crystal, space group, functional, result
ZnBaOS, Cmc2_1, ML-r2SCAN, electron mass (along c) 0.41 m_e
Bi2Te2S, R3m, ML-r2SCAN shifted to the HSE06 gap + spin-orbit coupling, birefringence at long wavelengths 0.57